Estimated by a model fitted to DFT

Cr(110) with a RhSi(110) overlayer | ML-predicted r²SCAN+rVV10 | W_sep: 3.75 J m-2
BaSiF6(11-20) with a SrSn(010) overlayer | ML-predicted r²SCAN+rVV10 (remark: this method failed a lab check: work of separation) | W_sep: 0.49 J m-2
cubic CdSe(110) with a HoHg(110) overlayer | ML-predicted r²SCAN+rVV10 (remark: this method failed a lab check: work of separation) | W_sep: 1.54 J m-2
Sr(111) coating on YAlO3(001) | ML-predicted r²SCAN+rVV10 (remark: this method failed a lab check: a work of adhesion's change between two substrates) | W_sep: 0.99 J m-2
Mo2C(111) with a Mo(100) overlayer | ML-predicted r²SCAN+rVV10 | W_sep: 5.04 J m-2
CaCl2(110) with a KGa3(112) overlayer | ML-predicted r²SCAN+rVV10 | W_sep: 0.49 J m-2
Pm-3m ScRh3(111) on Fd-3m ZrMo2(111) | ML-predicted r²SCAN+rVV10 | W_sep: 5.11 J m-2
I4/mmm NbPd3(001) on Fm-3m Li2Te(111) | ML-predicted r²SCAN+rVV10 (remark: this method failed a lab check: work of separation) | W_sep: 1.19 J m-2
Au(100) with a Nb3Te(110) overlayer | ML-predicted r²SCAN+rVV10 | W_sep: 4.12 J m-2
Nb3Au(111) with a Nb3Pt(111) overlayer | ML-predicted r²SCAN+rVV10 | W_sep: 5.08 J m-2
P-3m1 Ta2C(0001) on P63/mmc CaIn2P2(0001) | ML-predicted r²SCAN+rVV10 (remark: this method failed a lab check: work of separation) | W_sep: 2.69 J m-2
Ag3Sn(100) with an YAg(111) overlayer | ML-predicted r²SCAN+rVV10 | W_sep: 2.06 J m-2
SnWO4(010) with a K3As(0001) overlayer | ML-predicted r²SCAN+rVV10 | W_sep: 1.24 J m-2
Pnma TiSi(001) on P63mc ZnS(10-10) | ML-predicted r²SCAN+rVV10 (remark: this method failed a lab check: work of separation) | W_sep: 1.3 J m-2
Re(0001) coating on HfSi(210) | ML-predicted r²SCAN+rVV10 (remark: this method has passed no lab check, and failed one on pairs that react) | W_sep: 4.3 J m-2
Ta5Ge3(110) with a Nb3Si2(111) overlayer | ML-predicted r²SCAN+rVV10 | W_sep: 4.41 J m-2